Estimates for ideal, clean interfaces

formula  method  remark  work of separation [J/m²]
Pd3S(001) (Cmcm) with a NbSi2(0001) (P6_222) overlayer  ML-predicted r²SCAN+rVV10  -  3.19
CaTiO3(100) (Pnma) with a SrSn(111) (Cmcm) overlayer  ML-predicted r²SCAN+rVV10  this method failed a lab check: work of separation  1.18
R-3 Mo3Te4(01-12) on Pm-3m ThRh3(110)  ML-predicted r²SCAN+rVV10  -  2.1
P-31m Ta2N(10-10) on P6/mmm BaAg5(11-21)  ML-predicted r²SCAN+rVV10  -  2.31
PdGa(110) (P2_13) with a Mg(10-10) (P6_3/mmc) overlayer  ML-predicted r²SCAN+rVV10  -  2.48
Si(100) (Fd-3m) with an Y3Ge5(001) (Fdd2) overlayer  ML-predicted r²SCAN+rVV10  this method failed a lab check: work of separation  1.79
SiGe(110) (F-43m) with a Pb3O4(100) (Pbam) overlayer  ML-predicted r²SCAN+rVV10  -  2.36
Bi2O2Se(103) (I4/mmm) with a Nd2O2Te(103) (I4/mmm) overlayer  ML-predicted r²SCAN+rVV10  -  1.33
Ru(0001) (P6_3/mmc) with a NdZn(110) (Pm-3m) overlayer  ML-predicted r²SCAN+rVV10  -  3.53
Pm-3m TbZn(110) on Pm-3m AuZn(110)  ML-predicted r²SCAN+rVV10  -  2.47
BiTi8O7(010) (Cmmm) with an AcH2(110) (Fm-3m) overlayer  ML-predicted r²SCAN+rVV10  -  1.57
P4/mbm Nb3B2(100) on P-421c Pd4Se(100)  ML-predicted r²SCAN+rVV10  -  4.56
Cu2ZnSnSe4(100) (I-4) with a ZnAl2Se4(100) (I-4) overlayer  ML-predicted r²SCAN+rVV10  -  1.62
NbAs(001) (I4_1md) with a MoP(10-11) (P-6m2) overlayer  ML-predicted r²SCAN+rVV10  -  4.25
interface between Ca(001) and cubic perovskite-type KTaO3(110)  ML-predicted r²SCAN+rVV10  this method failed a lab check: a work of adhesion's change between two substrates  1.44
LiCl(100) (Fm-3m) with a SrNb4O6(001) (P4/mmm) overlayer  ML-predicted r²SCAN+rVV10  this method failed a lab check: work of separation  0.84
I-42d ZnSnP2(110) on I4/mmm K2HgO2(001)  ML-predicted r²SCAN+rVV10  -  0.34
NbN(10-10) (P-6m2) with a Pa(110) (I4/mmm) overlayer  ML-predicted r²SCAN+rVV10  -  4.32
IrO2(100) (P4_2/mnm) with an YIr2(110) (Fd-3m) overlayer  ML-predicted r²SCAN+rVV10  -  3.79
interface between CuPd(110) and α-MoB-type MoB(112)  ML-predicted r²SCAN+rVV10  this method has passed no lab check, and failed one on pairs that react  3.87
Co(100) (Fm-3m) with a BaMoO3(100) (Pm-3m) overlayer  ML-predicted r²SCAN+rVV10  -  2.78
P4/mmm TiAl(110) on P-3m1 SiTe2(0001)  ML-predicted r²SCAN+rVV10  -  2.03
Zr2Ni(110) (I4/mcm) with a Ti2O3(0001) (R-3c) overlayer  ML-predicted r²SCAN+rVV10  -  3.79
NaCl(110) (Fm-3m) with a LaCu2(10-10) (P6/mmm) overlayer  ML-predicted r²SCAN+rVV10  this method failed a lab check: work of separation  0.53
SiC(110) (F-43m) with a WN(10-10) (P-6m2) overlayer  ML-predicted r²SCAN+rVV10  this method failed a lab check: work of separation  1.9
MgSb2O6(100) (P4_2/mnm) with a TiW(110) (Fd-3m) [bcc (110)] overlayer  ML-predicted r²SCAN+rVV10  this method failed a lab check: work of separation  4.55
CuMnAs(001) (P4/nmm) with a NiSi(001) (Pnma) overlayer  ML-predicted r²SCAN+rVV10  -  3.14
Pm-3m NbRh3(100) on P6/mmm ZrB2(11-20)  ML-predicted r²SCAN+rVV10  -  4.81
Fd-3m LaRh2(111) on P4/nmm CaHCl(001)  ML-predicted r²SCAN+rVV10  this method failed a lab check: work of separation  0.5
AlF3(01-12) (R-3c) with a ScPt(110) (Pm-3m) overlayer  ML-predicted r²SCAN+rVV10  this method failed a lab check: work of separation  0.84
AgCuS(001) (Cmcm) with a Co2MnSi(111) (Fm-3m) overlayer  ML-predicted r²SCAN+rVV10  this method failed a lab check: work of separation  2.82
Ni3Si(111) (Pm-3m) with a Ta3AlC2(0001) (P6_3/mmc) overlayer  ML-predicted r²SCAN+rVV10  -  5.19